Estimates for ideal, clean interfaces

At the ML-predicted r²SCAN+rVV10 level, cubic BaMoO3(100) with a cubic ScAl3(111) overlayer shows a work of separation of 2.23 J/m².

According to ML-predicted r²SCAN+rVV10, Pm-3m ZrIr3(100) on P4/nmm Bi2OS2(001) (remark: this method failed a lab check: work of separation) has a work of separation of 2.48 J/m².

At the ML-predicted r²SCAN+rVV10 level, Fm-3m ZrB12(110) on P42/mnm RuO2(100) shows a work of separation of 4.23 J/m².

According to ML-predicted r²SCAN+rVV10, ilmenite-type CaSnO3(01-12) with a CsCl-type TmTl(110) overlayer (remark: this method failed a lab check: work of separation) has a work of separation of 2.28 J/m².

At the ML-predicted r²SCAN+rVV10 level, monoclinic TiS3(001) with a β-W(110) overlayer (remark: this method failed a lab check: work of separation) shows a work of separation of 3.77 J/m².

According to ML-predicted r²SCAN+rVV10, rhombohedral ZnPdF6(01-12) with an orthorhombic Pd7Se4(010) overlayer (remark: this method failed a lab check: work of separation) has a work of separation of 1.09 J/m².

According to ML-predicted r²SCAN+rVV10, I4/mmm HfH2(112) on P6/mmm YSi2(10-10) has a work of separation of 1.97 J/m².

According to ML-predicted r²SCAN+rVV10, the interface between Al(001) and FeB-structured TiSi(001) (remark: this method has passed no lab check, and failed one on pairs that react) has a work of separation of 2.21 J/m².

At the ML-predicted r²SCAN+rVV10 level, the interface between Sr(001) and orthorhombic perovskite-structured CaTiO3(100) (remark: this method failed a lab check: a work of adhesion's change between two substrates) shows a work of separation of 0.97 J/m².

According to ML-predicted r²SCAN+rVV10, hexagonal Sc2O2S(0001) with a rhombohedral Ti8C5(0001) overlayer (remark: this method failed a lab check: work of separation) has a work of separation of 3.09 J/m².

At the ML-predicted r²SCAN+rVV10 level, Im-3m Na(111) on Pbcn CaNb2O6(100) (remark: this method failed a lab check: work of separation) shows a work of separation of 1.17 J/m².

According to ML-predicted r²SCAN+rVV10, tetragonal ZrO2(101) with a cubic TbNiSb(110) overlayer has a work of separation of 1.39 J/m².

According to ML-predicted r²SCAN+rVV10, Pnma Ru2Si(010) on Immm CsS(101) (remark: this method failed a lab check: work of separation) has a work of separation of 1.22 J/m².

At the ML-predicted r²SCAN+rVV10 level, hexagonal Ru(10-10) with a tetragonal YSi2(001) overlayer shows a work of separation of 4.68 J/m².

According to ML-predicted r²SCAN+rVV10, P6/mmm LaGa2(10-11) on I-42d AgInSe2(110) (remark: this method failed a lab check: work of separation) has a work of separation of 1.34 J/m².

According to ML-predicted r²SCAN+rVV10, Fm-3m NbC(100) on Pm-3m TiTc(110) has a work of separation of 3.85 J/m².